These calculated values have been blurred a little, so none is exact.

For the E_b for E_F at the CBM (energy cost of separating the pair) of Au_Si–F_i in diamond cubic silicon, approximate HSE06 yields 0.90 eV.
The approximate HSE06 value of the E_b for (La_Hf-F_i)²⁻ from La_Hf⁻ + F_i⁻ (energy cost of separating the pair) for La_Hf–F_i in m-hafnium oxide (remark: F_i can rearrange into a lower defect) is about 0.40 eV.
The approximate r²SCAN result for the E_b for (S_C-O_i)²⁺ from S_C²⁺ + O_i⁰ (energy cost of separating the pair) of S_C–O_i in 4H-silicon carbide (remark: S_C–O_i(+2) is lower with its parts further apart) is about -0.8 eV.
Approximate HSE06 | In on Ge's site next to Sb on Ge's site in diamond-cubic Ge (Fd-3m) | E_b for E_F at the VBM (energy cost of separating the pair) | 0.48 eV
Note on Si_Sc–V_Sc in cubic scandium oxide (Ia-3): E_b for E_F at the CBM (energy cost of separating the pair) with approximate HSE06 is 0.06 eV.
For Si on La's site next to interstitial O in hexagonal La2O3 (P-3m1) (remark: the host may rearrange around Si_La–O_i(-3)), the approximate HSE06 E_b for (Si_La-O_i)³⁻ from Si_La⁻ + O_i²⁻ (energy cost of separating the pair) is about 0.2 eV.
